Output of a DFT surrogate for materials that may not exist (not first-principles results).

Crystal  Space group  Functional  Result
monoclinic KSbGa2O6  Cc  ML-r2SCAN  effective hole mass 6.8 m0
rhombohedral NiCo2AsO6  R3  ML-r²SCAN+U  effective hole mass 7.3 m0
orthorhombic K2MgSiO4  Pna2_1  ML-r2SCAN  effective hole mass 9.9 m0
triclinic BaAlTi5O2N7  P1  ML-r2SCAN  effective hole mass 2.45 m0
wolframite NiWO4  -  ML-r2SCAN  effective hole mass 3.6 m0
monoclinic KGd(WO4)2  C2/m  ML-r2SCAN  effective hole mass 4.4 m0
Te2H33C25N3O16  P-1  ML-r²SCAN+rVV10  effective hole mass 11.7 m0
SrMnS2  Pnma  ML-r²SCAN, averaged at 300 K, over all directions  avg. m_h* 2.75 m0
monoclinic BiMoO4H  P2_1/c  ML-r2SCAN  effective hole mass 1.65 m0
Ag2S2O5  P21/m  ML-r²SCAN+rVV10  effective hole mass 2.03 m0
Cs2H2Po  C2/c  ML-r²SCAN+rVV10  effective hole mass 3.9 m0
orthorhombic MnAlO2(BO3)  Cmc2_1  ML-r²SCAN+U  effective hole mass 4.0 m0